# ML estimates for materials that may not exist (not calculations)

When La$_{2}$Sn$_{3}$N$_{6}$ (C2/m, #12) is calculated with ML-HSE06, the high-frequency dielectric constant is 6.88.
When LaAuAl (Pnma) is calculated with ML-r2SCAN, the electron-phonon resistivity at 300 K is 104 μΩ·cm.